Machine-learning estimates, not calculations

Task: estimate the ML-estimated HSE06 result for a nitrogen atom occupying an oxygen site next to a potassium atom at an interstitial site in beta-Ga2O3 (remark: shallow levels aren't counted).
Answer: transition level above valence band (+2/+1) 1.4 eV

Task: estimate the ML-r2SCAN result for the H_Co-V_Co pair in hcp Co.
Answer: energy barrier for diffusion (excluding formation) 0.62 eV